Surrogate-model predictions

When a complex of a substitutional Te impurity at the O site and a substitutional Ta impurity at the Hf site (Te_O–Ta_Hf) in m-HfO₂ is calculated with estimated HSE06 hybrid DFT (remark: shallow levels aren't counted), the charge-state transition level (0/-1) referenced to the VBM is 4.82 eV.